Machine-learning estimates for known or invented materials (not calculations):

When monoclinic Hf₃Sc₉Ir₂Pt₁₀ (P2/m) is calculated with ML-DFT (r2SCAN), the elastic modulus c44 is 58 GPa.
When monoclinic CeH₂CAs₂O₆ (C2/m) is calculated with ML-r2SCAN+U, the elastic modulus c44 is 21 GPa.
When orthorhombic CuFe₂SnC (Pmc2₁) is calculated with ML-DFT (r2SCAN), the elastic modulus c44 is 56 GPa.
When trigonal SrHfSnS₅ (P3m1) is calculated with ML-DFT (r2SCAN), the elastic modulus c44 is 10 GPa.
We ran ML-DFT (r2SCAN) on cubic TiRu₂Te (Fm3̄m) and found that its elastic modulus c44 is 77 GPa.
When tetragonal PaCo₂Ge₂ (I4/mmm) is calculated with ML-DFT (r2SCAN), the elastic modulus c44 is 80 GPa.
We ran ML-DFT (r2SCAN) on orthorhombic Pb₂FeN₂Cl (Pnma) and found that its elastic modulus c44 is 19 GPa.
We ran ML-DFT (r2SCAN) on tetragonal LaTiMnSi₂ (I4̄m2) and found that its elastic modulus c44 is 76 GPa.
We ran ML-r2SCAN+rVV10 on tetragonal MgSnSb₂ (P4̄2c) and found that its elastic modulus c44 is 23 GPa.
When tetragonal MgNi₂Sb₂ (I4/mmm) is calculated with ML-DFT (r2SCAN), the elastic modulus c44 is 13 GPa.
When C10H7Br2VO2 (P-1) is calculated with ML-r2SCAN+rVV10, the elastic modulus c44 is 7 GPa.
When monoclinic La₃Zr₅MoCN₆ (C2/m) is calculated with ML-DFT (r2SCAN), the elastic modulus c44 is 103 GPa.
We ran ML-DFT (r2SCAN) on trigonal V₃MoGa₂N₂ (P3m1) and found that its elastic modulus c44 is 136 GPa.
We ran ML-DFT (r2SCAN) on orthorhombic Y₆RhGa₅ (Immm) and found that its elastic modulus c44 is 45 GPa.
We ran ML-DFT (r2SCAN) on trigonal CaVSbO₆ (P3̄1c) and found that its elastic modulus c44 is 42 GPa.
We ran ML-DFT (r2SCAN) on Hf2Al6Cr3Ni40 (P1) and found that its elastic modulus c44 is 119 GPa.